Estimates, from a fitted model

Columns: ML-estimated Young's modulus E [GPa]; ML-estimated shear modulus μ [GPa]
Bi2V3 | 83 33.5
GaLi(ClN)4 | 12.3 4.76
Mn2MgC | 173 70
Nb3Ti7As7O3 | 183 71
TaY2LaO7 | 205 82
InTa2N | 218 84
tetragonal TbCuSeO (P4/nmm) | 98 38.9
Pd2SnZnZr2 | 164 60
CrC0.0388N0.9312 | 453 188
GaMn2B2 | 226 94
Li0.7Na0.3 | 7.2 3.18
Ba0.92Ni4Sb6.2Sn5.8 | 114 45.2
P63mc Cu4Sn0.4In0.6Mn | 124 46.1
AlTi4O3 | 239 96
Mn2B3 | 361 148
TaIrSe4 | 68 27.9
Ta0.3Fe0.7 | 277 104
Al0.5Dy1.5C2O7 | 130 49.9
Al2S7Sm2Sr | 78 31.2
Zr3Sn2 | 157 61
Sr0.98Y0.02 | 13.0 5.4
Ho0.75Sm0.25Ag2.2Ge2 | 104 39.4
Mn2MoP4 | 243 101
Ti3Pd0.066Al1.034C1.8 | 289 123